* Mo2Ni2Al [Cmmm]: ML-DFT (r2SCAN) plasma frequency 4.6 eV
* Ba2PdGe3 [C2/m]: ML-DFT (r2SCAN) plasma frequency 2.5 eV
* Er5Ni3Al3Ge4 [Pmmn]: ML-DFT (r2SCAN) plasma frequency 2.4 eV
* Ag3Au3Ga2 [Cmcm]: ML-DFT (r2SCAN) plasma frequency 5.7 eV
* HfRuIrGa [F-43m]: ML-DFT (r2SCAN) plasma frequency 1.1 eV
* VNiOs2Pt [R-3m]: ML-DFT (r2SCAN) plasma frequency 4.7 eV
* Nb5MoTe4 [Cmmm]: ML-DFT (r2SCAN) plasma frequency 3.0 eV
* Ba3LaZn3Ag3Pd2 [R3m]: ML-DFT (r2SCAN) plasma frequency 3.3 eV